Machine-learning estimates, not calculations

When Pnma LaRhO3(001) on R-3m SrCN2(01-12) is calculated with ML-r2SCAN+rVV10, the ideal work of separation is 1.53 J/m^2.